InCSbO6 in P4_2nm, tetragonal; ML-r²SCAN; static dielectric constant ε_0 10.3
La3TbO6 in Ia-3, cubic; ML-r²SCAN; static dielectric constant ε_0 16.4
Na2HgO2 in I4/mmm; ML-r²SCAN; static dielectric constant ε_0 6.06
Eu4Ti3O12 in R-3, rhombohedral; ML-PBEsol; static dielectric constant ε_0 51.5
CoSbS3 in R-3, rhombohedral; ML-r²SCAN; static dielectric constant ε_0 19.9
iridium disulphide (IrS2) in Pnma, orthorhombic; ML-r²SCAN; static dielectric constant ε_0 17.7
K2Na2TaNb3Te12 in R3, rhombohedral; ML-HSE06; static dielectric constant ε_0 20.3
Y16WMo15O48 in P-1, triclinic; ML-r2SCAN+U and HSE06; static dielectric constant ε_0 16.5
Mg6Zr3V7O20 in Pnma; ML-r2SCAN, with HSE06's ε∞; static dielectric constant ε_0 12.5
Sr4SeO6 in C2/c, monoclinic; ML-r2SCAN+U and HSE06; static dielectric constant ε_0 16.2
Bi2SnPtO6 in P2_1/c, monoclinic; ML-r²SCAN; static dielectric constant ε_0 40.5
CuAl2HfO3N2 in P2_12_12_1, orthorhombic; ML-r2SCANh; static dielectric constant ε_0 14.7
iron mononitride (FeN) in F-43m, cubic; ML-PBEsol+U; static dielectric constant ε_0 23.6
KLi2BN2 in I4/mmm; ML-r²SCAN; static dielectric constant ε_0 9.0
Cu4Nb2WO12 in R-3, rhombohedral; ML-r²SCAN; static dielectric constant ε_0 70
Ca2Y3MgP3O3 in P-1, triclinic; ML-r²SCAN; static dielectric constant ε_0 21.9
silver orthothioantimonite (Ag3SbS3) in P2_12_12_1, orthorhombic; ML-r²SCAN; static dielectric constant ε_0 13.4
ZnAlGaO4 in R3m; ML-r²SCAN; static dielectric constant ε_0 9.6
P2S2Se in R3m, rhombohedral; ML-r2SCAN and r2SCAN+rVV10; static dielectric constant ε_0 81
MgCaSe2 in P3m1; ML-B3LYP; static dielectric constant ε_0 8.5
Ge(SeO3)2 in P2_1/c, monoclinic; ML-r²SCAN; static dielectric constant ε_0 7.3
Sr4CdSe5 in I-4, tetragonal; ML-r2SCAN+rVV10, with HSE06's ε∞; static dielectric constant ε_0 8.4
TmCuTe2 in P6_422, hexagonal; ML-r2SCAN and r2SCAN+rVV10; static dielectric constant ε_0 17.6
BaCd2C2O7 in P-4m2, tetragonal; ML-r²SCAN; static dielectric constant ε_0 10.6
SrLa2O4 in Pnma, orthorhombic; ML-r²SCAN; static dielectric constant ε_0 30.4
gadolinium molybdate (Gd2Mo3O12) in Ia-3d, cubic; ML-r²SCAN; static dielectric constant ε_0 7.7
CrSr3IrO6 in C2/c, monoclinic; ML-r2SCAN and HSE06; static dielectric constant ε_0 12.2
Tl2Ge(H2P2O7)2·2H2O in P-1, triclinic; ML-r2SCAN+U and HSE06; static dielectric constant ε_0 8.4
ZrNbAsO6 in P312, trigonal; ML-r²SCAN; static dielectric constant ε_0 77
CsPrMnTe3 in Cmcm, orthorhombic; ML-r2SCAN and r2SCAN+rVV10; static dielectric constant ε_0 10.6
MgIn4Te7 in C2, monoclinic; ML-HSEsol; static dielectric constant ε_0 10.8
ZnPtTeO6 in P-31c; ML-r²SCAN; static dielectric constant ε_0 11.9